NaLiMgS2 (P3m1); ML-HSE06; estimated energy band gap: 4.06 eV
Zr–Ti–Si–Hf–O glass (21 at.% Zr, 8.3 at.% Ti, 2.3 at.% Si, 1.7 at.% Hf and 66.7 at.% O); ML-r2SCAN with HSE06's shift (remark: a learned potential made the glass; this method failed a lab check); estimated optical gap E_opt from Tauc extrapolation: 4.42 eV
single-layer PtTe2 in contact with TaS2; ML-r2SCAN+rVV10; unrelaxed work of adhesion: 0.36 J m-2
Cr4Sb2IrPt (P4/mmm), (112) surface; ML-r2SCAN; r2SCAN-calculated fluorine adsorption energy ΔE_F: -1.36 eV